Values estimated by a neural network for known or invented materials (not calculations):

Formula & Symmetry & Theory & Logarithmic volume derivative of the magnetic moment \\
\hline
monoclinic FeLa3O6Sb2 & C2/m & ML-r2SCAN+U & 0.12 \\
Co3GeP & Cmcm & ML-r²SCAN & 3.54 \\
tetragonal Ag3Fe4Ni & I4/mmm & ML-r²SCAN & 0.38 \\
MoCr5Rh6 & P2/m & ML-r²SCAN & 1.33 \\
trigonal Cr2O9Sr3W & P-3m1 & ML-r2SCAN+U & 0.26 \\
rhombohedral F3NiTl & R-3c & ML-r2SCAN+U & 0.07 \\
tetragonal Co2InSe2 & I4/mmm & ML-r²SCAN & 0.56 \\
hexagonal AlLa3NiSe7 & P63 & ML-r2SCAN+rVV10 & 0.13 \\
rhombohedral Mg3NiO6Ti & R-3c & ML-r2SCAN+U & 0.02 \\
CaNi3Pt4Br12O3 & C2/m & ML-r2SCAN+U & 0.07 \\
orthorhombic GaNiPdRh & Pmmm & ML-r²SCAN & 1.16 \\
monoclinic BaO14P4Ru2 & C2/c & ML-r2SCAN+U & 0.13 \\
monoclinic CeHgO3Rb & Cm & ML-r²SCAN & 0.14 \\
monoclinic CoMg4Se5 & Cm & ML-r2SCAN+rVV10 & 0.11 \\
monoclinic Ba2Fe4Gd2O11 & P2/m & ML-r2SCAN+U & 0.08 \\
tetragonal AuCoSc2 & P4/mmm & ML-r²SCAN & 1.15 \\
monoclinic CrInMgO5 & P21/c & ML-r2SCAN+U & 0.23 \\
orthorhombic CoRh5 & Cmmm & ML-r²SCAN & 1.08 \\
tetragonal Au2Ni2Pt3 & I4/mmm & ML-r²SCAN & 0.73 \\
monoclinic CaCr2S4 & Cm & ML-r²SCAN & 0.36 \\
Mn6HfO12 & R-3 & ML-r2SCAN+U & 0.35 \\
V7Al3 & C2/m & ML-r²SCAN & 4.84 \\
monoclinic Cr2O7Ti & C2/c & ML-r2SCAN+U & 0.43 \\
trigonal In4Mo2Sc5 & P-3m1 & ML-r²SCAN & 2.46 \\